Crystal; Space group; Theory; Result
Fe₂MnAl₂Si₃O₁₃; P2₁/m, monoclinic; ML-r²SCAN+U; mean electron mass 28 m_e
TlP; F-43m; ML-DD-r²SCANH; estimated band gap 0.07 eV